According to ML-DFT (r2SCAN), orthorhombic Mg2ZnS3 [Cmc2_1] has a static εr of 7.
According to ML-r2SCAN+rVV10, triclinic ordered AlSb0.375As0.125P0.5 [P1] has a shear modulus μ of 42 GPa.
At the ML-r2SCAN+rVV10 level, the (11-22) surface of BaSrAgIrF8 [P312] shows an IP of 5.0 eV.
At the ML-DFT (r2SCAN) level, Ba at infinite dilution in cubic Pt [Fm-3m] shows a solution energy relative to the elemental solute of 1.4 eV.
According to ML-BEEF-vdW, on RPBE's structures, a (010) slab of orthorhombic Zr3Nb [Cmcm] has an adsorption energy ΔE_ads of CO calculated with the BEEF-vdW functional of -3.1 eV.
According to ML-r2SCAN with HSE06 band edges, As replacing Se in orthorhombic Cu2CdSnSe2S2 [Fmm2] (defect formation energy minimized over growth conditions) (remark: further charges may be stable) has a formation energy with the Fermi level at midgap of 1.1 eV.
According to ML-r2SCAN with HSE06 band edges, N replacing O in orthorhombic HfSnO4 [Cmmm] (defect formation energy minimized over growth conditions) (remark: further charges may be stable) has a formation energy with the Fermi level at midgap of 2.9 eV.
At the ML-DFT (r2SCAN) level, orthorhombic ZrCuSi2 [Pbam] shows a bulk modulus of 141 GPa.
At the ML-DFT (r2SCAN) level, a (10-11) slab of hexagonal VCo4Pt [P6/mmm] shows a specific surface energy of 2.4 J m⁻².
According to ML-DFT (r2SCAN), largely disordered IrSr on top of a-HfO2, with 7 interfacial O atoms per nm² (remark: a learned potential made the glass; this method failed a lab check) has an effective work function of 3.8 eV.
According to ML-DFT (r2SCAN), hexagonal AgAl3 [P6_3/mmc] has a shear modulus μ of 33 GPa.
According to ML-r2SCAN+rVV10 with HSE06 band edges, Sn(101)/ML PtSe2 (remark: this method failed a lab check) has a Schottky barrier to the conduction band of 0.7 eV.
At the ML-DFT (r2SCAN) level, a (201) slab of monoclinic PuSn2F8 [C2/m] shows a specific surface energy of 0.2 J m⁻².
At the ML-DFT (r2SCAN) level, MoNiPt [Imm2] shows a bulk modulus of 279 GPa.
At the ML-r2SCAN with hybrid band edges level, the a-Zr0.9P0.1O1.49N0.37–3C-SiC interface (remark: a learned potential made the glass; this method failed a lab check) shows a conduction band offset (barrier for electrons) of 1.6 eV.
At the ML-DFT (r2SCAN) level, trigonal CsKHgF6 [P3m1] shows a predicted band-gap energy of 1.0 eV.
At the ML-DFT (r2SCAN) level, SrSnF6 [Imm2] shows a static εr of 8.
At the ML-r2SCAN+rVV10 on a learned potential's paths level, Te hopping between interstitial positions in monoclinic Tl5Te6 [C2/m] (path: the easiest) shows an activation energy for migration of 0.4 eV.
At the ML-DFT (r2SCAN) level, Zr2PdGa3 [Cm] shows a bulk modulus of 131 GPa.
According to ML-r2SCAN+rVV10 with HSE06 band edges, F-43m InP(100) on Cm ScAl3N4(010) [wurtzite (11-20)] has a valence band lineup (InP measured from ScAl3N4) of 1.6 eV.
According to ML-r2SCAN+rVV10, ZnSc2Se4 [Pnma] has a predicted band-gap energy of 1.5 eV.
At the ML-DFT (r2SCAN) level, the Nb2AlC–Ga2AsSb(001) interface shows an energy per unit interface area of 0.5 J m⁻².
At the ML-r2SCAN with HSE06 band edges level, HfRh3 on diamond(111) (remark: this method failed a lab check) shows a Schottky barrier to the conduction band of 4.2 eV.
At the ML model of the study of a defect (r2SCAN, against HSE06's band edges, with one trapped carrier's self-interaction removed) level, a H interstitial defect in orthorhombic Sr2GeO4 [Pna2_1] (remark: further charges may be stable) shows a formation energy of the defect with the Fermi level at mid-gap, under growth conditions that favour it of 0.5 eV.
At the ML-r2SCAN with HSE06 band edges level, antisite Nb on the Sc sublattice in rhombohedral Ba2ScNbS6 [R-3m] (defect formation energy minimized over growth conditions) (remark: further charges may be stable) shows a formation energy with the Fermi level at midgap of -0.7 eV.
At the ML model of the study of adsorption in HSE06+D4 (starting from r2SCAN's structures) level, a (111) slab of cubic MoPt3 [Pm-3m] shows a ΔE_ads of H (HSE06-D4) of -0.7 eV.
At the ML-r2SCAN+rVV10 level, rhombohedral VP2Se6 [R3] shows a ΔHf of -0.3 eV atom⁻¹.
At the ML-r2SCAN+rVV10 with HSE06 band edges level, R-3m RbSmO2(0001) on I-42d CuGaS2(110) (remark: 4f levels left out) shows a valence band lineup (RbSmO2 measured from CuGaS2) of 1.2 eV.
According to ML-DFT (r2SCAN), amorphous Mg77Sr13Ti7Ga3 oxide (remark: a learned potential made the glass) has an energy of formation per atom of -2.8 eV atom⁻¹.
According to ML-DFT (r2SCAN), a neutral Ta vacancy in Ta6Cr5Fe [Immm] (Ta-rich) has an E_form of 3.2 eV.
At the ML-r2SCAN+rVV10 with HSE06 band edges level, a Bi3Se4(0001)/ScN(100) Schottky contact (remark: this method failed a lab check) shows a Schottky barrier to the conduction band of 0.6 eV.
According to ML-DFT (r2SCAN), triclinic Re3CoOs [P-1] has an electrical resistivity at 300 K of 40 μΩ·cm.